Machine-learning estimates, not calculations

compound	functional	remark	result
P42/mnm SnO2(100) on P-6m2 GaSe(0001)	ML-r2SCAN+rVV10	-	ideal work of separation (W_sep) 0.33 J/m^2
fluorite-structured CaF2(110)/Ce(001) interface	ML-r2SCAN+rVV10	this method failed a lab check: a work of adhesion's change between two substrates	separation work 0.81 J/m^2